crystal & symmetry & case & theory & surface formation energy [J/m2] \\
\hline
Na₂NiO₂(019) slab & No. 71 & - & ML-r2SCAN+U & 0.69 \\
La₂Si₃(011) slab & No. 51 & - & ML-DFT-r2SCAN & 0.91 \\
Ga₂ZrN₃(110) slab & No. 71 & - & ML-DFT-r2SCAN & 0.68 \\
K23N8H & P3m1 & (01-14) surface & ML-DFT-r2SCAN & 0.12 \\